monoclinic Rb2Bi4Te4PdAu4 in C2/m by ML-r²SCAN+rVV10 => predicted Eg 0.00 eV
monoclinic Sn3Ge3Te4Se2 in P2_1/c by ML-r²SCAN+rVV10 => effective mass of holes 0.180 m0
triclinic CaFe2P4O14 in P-1 by ML-r²SCAN+U and HSE06 => clamped-ion dielectric permittivity ε(∞) 3.03
Cr (110) bonded to Si3N4 (0001) (α-silicon nitride structure) by ML-r²SCAN+rVV10 with HSE06 band edges => n-type Schottky barrier 3.67 eV
SiO2/HfO2 (amorphous, oxide dipole layer with Pr/Tl = 50/50) by ML-r²SCAN (remark: a learned potential made the glass; this method failed a lab check; the HfO2 is largely crystalline) => threshold voltage shift -0.893 V
KSmS2 (0001) (R-3m)/AlSb (111)A (F-43m) by ML-r²SCAN+rVV10 with HSE06 band edges (remark: 4f levels left out) => valence-band offset (KSmS2 minus AlSb) 0.56 eV
SiO2/HfO2 (amorphous, oxide dipole layer with Ga/Sn = 50/50) by ML-r²SCAN (remark: a learned potential made the glass; this method failed a lab check; the HfO2 is largely crystalline) => threshold voltage shift 0.045 V
triclinic Zr7TaO16 (zirconium tantalum oxide) in P1 by ML-r²SCAN => optical dielectric constant calculated with r2SCAN 5.87
CaF2 (110) (Fm-3m)/Lu2O3 (110) (Ia-3) stack by ML-r²SCAN+rVV10 (remark: this method failed a lab check) => W_sep 2.04 J/m2
MoS2 (0001) (P6_3/mmc) contacted by NiSi (111) (Pnma) by ML-r²SCAN+rVV10 with HSE06 band edges (remark: this method failed a lab check) => n-type Schottky barrier 0.53 eV
orthorhombic Rh2PdGa4Zr2Y4 in Pmm2 by ML-r²SCAN => G 40.8 GPa
Mg on AlN(000-1) by ML-r²SCAN with HSE06 band edges (remark: this method failed a lab check) => n-type Schottky barrier 1.75 eV